# Output of a DFT surrogate for possibly hypothetical materials

| crystal | space group | method | remark | estimated energy band gap [eV] |
|---|---|---|---|---|
| TiMn$_3$Fe$_9$Ag$_2$O$_{23}$ | No. 6 | ML-HSE06 | - | 1.63 |
| Sc$_2$AlN$_3$ | No. 36 | ML-evGW0 | - | 3.64 |
| Ba3SrO3 | P21/m | ML-HSE06 | - | 0.00 |
| BeZn$_2$P$_2$ | No. 164 | an ML model of an optimally tuned hybrid with spin-orbit coupling | - | 0.98 |
| Tb$_2$SnSe | No. 141 | ML-HSE06 | 4f levels left out | 0.00 |
| Cd$_3$BeTe$_4$ | No. 121 | ML-GW (G0W0@r²SCAN) | - | 2.33 |
| Li$_2$Ce$_3$Te$_6$ | No. 12 | ML-HSE06 | - | 0.00 |
| Lu$_2$Co$_3$Bi$_3$Cl$_8$O$_8$ | No. 11 | ML-HSE06 | - | 2.60 |